Surrogate-model predictions

P4/mbm Nb3B2(100) covered by Pnnm PtGe2(101) by surrogate r2SCAN+rVV10 → ideal work of separation 3.76 J m⁻²
P63/mmc Hf(0001) on P63/mmc V2AlC(0001) by surrogate r2SCAN+rVV10 → ideal work of separation 4.6 J m⁻²
Pnma Pt2Ge3(100) covered by Pbam Ti9Se2(100) by surrogate r2SCAN+rVV10 → ideal work of separation 4.15 J m⁻²
P-3m1 MgCl2(0001) covered by I4/mcm CuAl2(110) by surrogate r2SCAN+rVV10 (remark: this method failed a lab check: work of separation) → ideal work of separation 0.26 J m⁻²
R-3m SrSn2As2(0001) on R-3m CaCN2(01-12) by surrogate r2SCAN+rVV10 (remark: this method failed a lab check: work of separation) → ideal work of separation 0.33 J m⁻²
P6_3/mmc Nb2GaC(0001) covered by Fm-3m LaMg3(110) by surrogate r2SCAN+rVV10 → ideal work of separation 2.92 J m⁻²
P6_3/mmc Re(0001) covered by P6_3/mmc NiSb(10-11) by surrogate r2SCAN+rVV10 → ideal work of separation 3.2 J m⁻²
Fm-3m SrF2(111) covered by Pbcn Mo2C(101) by surrogate r2SCAN+rVV10 (remark: this method failed a lab check: work of separation) → ideal work of separation 0.92 J m⁻²
I4/mmm Ba3In2O6(001) covered by P6_222 CrSi2(10-10) by surrogate r2SCAN+rVV10 → ideal work of separation 2.08 J m⁻²
Cmc2_1 Gd3GaO6(110) covered by R-3m PdCoO2(01-15) by surrogate r2SCAN+rVV10 (remark: this method failed a lab check: work of separation) → ideal work of separation 2.02 J m⁻²
P6_3/mmc Co(0001) covered by R-3m Ti5Al2C3(0001) by surrogate r2SCAN+rVV10 → ideal work of separation 5.09 J m⁻²
P6_3/mmc PtSb(10-11) covered by Pm-3m TmTl(100) by surrogate r2SCAN+rVV10 → ideal work of separation 3.4 J m⁻²
P-3m1 Sm2O2S(0001) on Cmcm La3TaO7(110) by surrogate r2SCAN+rVV10 → ideal work of separation 1.17 J m⁻²
C2/m TaTe2(20-1) covered by Fm-3m Pd(111) by surrogate r2SCAN+rVV10 → ideal work of separation 1.75 J m⁻²
R-3m Bi2GeTe4(0001) covered by Fm-3m BaO(100) by surrogate r2SCAN+rVV10 → ideal work of separation 0.35 J m⁻²
Fm-3m Na2S(111) covered by P-3m1 SrMg2Sb2(0001) by surrogate r2SCAN+rVV10 → ideal work of separation 1.04 J m⁻²